Surrogate-model predictions for materials that may not exist (not simulated directly).

| formula | space group | functional | remark | result |
|---|---|---|---|---|
| (010)-oriented orthorhombic Ru2SnTe surface | Pmn21 | ML-r2SCAN meta-GGA | - | r²SCAN ΔE_ads(S) -1.1 eV |
| Zn0.6875Mg0.3125O–Ga0.8125In0.1875N heterointerface on a (0001) ZnO substrate | - | ML-HSE06+SOC | this method failed a lab check | band offset CBM(second layer) − CBM(first layer) -0.6 eV |